# Predictions of a model fitted to DFT (not calculations)

ScCrMnC2 [C2/m] was studied in ML-r2SCAN, where its shear modulus of elasticity equals 95 GPa.

The (10-11) surface of InPb [P63/mmc] was studied in ML-r2SCAN, where its WF equals 3.9 eV.

Within ML-r²SCAN+rVV10, the (321) surface of Ag2CdSiTe4 [I-42m] is found to have an ionisation energy of 5.3 eV.

Within ML-r²SCAN+rVV10, amorphous Zr53Ti26Hf21 oxide (remark: a learned potential made the glass) is found to have a tensile modulus of 138 GPa.

Within ML-r2SCAN, orthorhombic TaVRhPt [Pmmm, No. 47] is found to have an incompressibility of 242 GPa.

The (11-1) surface of PbW2O8 [P2/c] was studied in ML-r2SCAN, where its γ_surf equals 0.5 J/m².

Within ML-r²SCAN with HSE06 band edges, a copper-site vacancy (V_Cu) in tetragonal RbCu3O2 [P4/ncc, No. 130] (remark: further charges may be stable) is found to have a (0/1−) defect level above the top of the valence band of 0.5 eV.

Within ML-r²SCAN+rVV10, tetragonal SrNb4O6(001) deposited on rhombohedral Ca2Pt3O8(0001) (remark: this method failed a lab check) is found to have a work of separation (WoS) of 2.2 J/m².

Fm-3m PbF2(110) on I41/amd GdVO4(100) was studied in ML-r²SCAN+rVV10 (remark: this method failed a lab check), where its work of separation (WoS) equals 0.8 J/m².

The (201) surface plane of tetragonal GePd15C16 [P-42m, No. 111] was studied in ML-r2SCAN, where its γ_surf equals 1.2 J/m².

Zr3Au on a ZrO2 substrate was studied in ML-r2SCAN (remark: a learned potential made the glass), where its ideal work of separation with unrelaxed surfaces equals 3.8 J/m².

monoclinic C11H17N5O5 [C2, No. 5] was studied in ML-r²SCAN+rVV10, where its formation energy per atom equals -0.3 eV per atom.

monoclinic Co3SnGe2 [Cm, No. 8] was studied in ML-r2SCAN, where its formation energy per atom equals 0.0 eV per atom.

amorphous Al51Ga24Si14Ge11 oxide was studied in ML-r²SCAN+rVV10 (remark: a learned potential made the glass), where its formation energy equals -2.7 eV per atom.

Within ML-r2SCAN, Ag6Pd [C2/m] is found to have an unscreened plasma frequency of 7.4 eV.

Within ML-r²SCAN+rVV10, orthorhombic ScY3As4 [Cmmm, No. 65] is found to have an incompressibility of 86 GPa.

Within ML-r²SCAN+rVV10 with HSE06 band edges, tetragonal Ba4Sb2O(001) deposited on TiO2(101) (I4_1/amd) is found to have a barrier height for holes going from Ba4Sb2O to TiO2 of 3.6 eV.

The (101) surface of RaInP [Pnma] was studied in ML-RPBE, where its E_ads(H) from RPBE equals -0.2 eV.

cubic CsInHfBr6 [F-43m, No. 216] was studied in ML-r²SCAN+rVV10 and HSE06, where its εs equals 10.

Within ML-r²SCAN with HSE06's shift, melt-quenched amorphous 36.1Al2O3-46.3SiO2-17.7ZrO2 (mol%) (remark: a learned potential made the glass; this method failed a lab check) is found to have an estimated optical gap E_opt from Tauc extrapolation of 5.7 eV.

Mg5Ag6Sc [Immm] was studied in ML-r2SCAN, where its formation energy per atom equals -0.2 eV per atom.

Within ML-r2SCAN, monoclinic LaW4Ba [C2/c, No. 15] is found to have a shear modulus of elasticity of 27 GPa.

Within ML-r²SCAN+rVV10 with HSE06 band edges, a tetragonal TaTe4(100)/orthorhombic Ag2GeS3(010) Schottky contact (remark: this method failed a lab check) is found to have a Schottky barrier height for electrons of 0.9 eV.

monoclinic Hf2SiN4 [P2_1/c, No. 14] was studied in ML-r2SCAN, where its incompressibility equals 229 GPa.